# Properties predicted by machine learning

formula	symmetry	method	33 component of the elastic stiffness tensor in Voigt notation [GPa]
Sr6CaPo(BO3)6	R-3	ML-r2SCAN meta-GGA	145
Co₁₉Ge₁₂ (cobalt germanide)	No. 1	ML-r2SCAN meta-GGA	279
Sr2SeS	I41/amd	ML-r2SCAN+rVV10	113
HfRhB	Pnma	ML-r2SCAN meta-GGA	354
Ag₂RhS₁₀Sc₂Y₃	No. 2	ML-r2SCAN meta-GGA	103
CuF₈Sb₂	No. 12	ML-r2SCAN+U+rVV10	52
intermetallic Ca₅Zn₂Au	No. 140	ML-r2SCAN meta-GGA	42
intermetallic TiNbAuAl	No. 47	ML-r2SCAN meta-GGA	216